ML estimates for possibly hypothetical materials (not first-principles results):

## V (space group Im-3m), dilute Al solute
ML-r2SCAN results
enthalpy of solution from the pure element: -0.75 eV

## a-SiO<sub>2</sub>/(Sr,Be)O<sub>x</sub>/a-HfO<sub>2</sub> (Sr:Be = 75:25 in the interlayer)
ML-r2SCAN results
remark: a learned potential made the glass; this method failed a lab check; the HfO2 is largely crystalline
threshold-voltage change (ΔV<sub>TH</sub>): -0.956 V

## Y<sub>8</sub>Ag<sub>4</sub>Ga<sub>3</sub>La(221) slab (space group Pm-3m)
ML-PBEsol results
surface energy: 1.19 J/m²

## Sr<sub>6</sub>Ca<sub>4</sub>Ge<sub>5</sub>Se<sub>10</sub>O<sub>10</sub> (space group C2/m)
ML-r2SCAN results
remark: without LO-TO splitting
highest phonon wavenumber at q = 0 (without LO–TO splitting): 821 cm-1

## HfTi<sub>2</sub>O<sub>6</sub>(311) slab (space group Pbcn)
ML-r2SCAN results
surface energy: 1.27 J/m²

## P42/nmc HgI2(001) on Fd-3m Si(111)
ML-r²SCAN+rVV10 with HSE06 band edges results
valence band offset of HgI<sub>2</sub> with respect to Si: -0.73 eV

## InAlS<sub>2</sub> (space group Cc)
ML-r²SCAN+rVV10 results
effective mass of holes: 0.60 m_0

## Mg in Ag at 850 K
ML-r2SCAN results
free energy of solute segregation to grain boundaries: -0.13 eV

## amorphous Ge oxynitride with 82% N
ML-r²SCAN+rVV10 results
remark: a learned potential made the glass
ΔE<sub>f</sub>: -0.51 eV/atom

## MgS (space group R3m), Eu on Mg's site
ML-HSE06 results
remark: further charges may be stable
(+1/0) donor level above the valence band: 1.39 eV

## Sc<sub>5</sub>Mg<sub>2</sub>Hf<sub>2</sub>In<sub>4</sub>Ge<sub>16</sub> (space group R-3m)
ML-PBEsol results
estimated energy gap: 0.00 eV

## amorphous Co51Ta27Ti22 oxide
ML-r²SCAN+rVV10 results
remark: a learned potential made the glass
Young's modulus: 101 GPa

## monolayer SnSe<sub>2</sub> supported on CuZn(110)
ML-r²SCAN+rVV10 with HSE06 band edges results
remark: this method failed a lab check
n-type SBH: 0.28 eV

## LiNbB<sub>4</sub> (space group P6/mmm)
ML-r2SCAN results
compression modulus: 160 GPa

## MgSiAs<sub>2</sub>(001) on SrMg<sub>2</sub>N<sub>2</sub>(0001)
ML-r²SCAN+rVV10 with HSE06 band edges results
valence band offset of MgSiAs<sub>2</sub> with respect to SrMg<sub>2</sub>N<sub>2</sub>: 0.15 eV

## InBiMo2S2O6 (space group P1)
ML-r2SCAN results
static dielectric constant: 28.3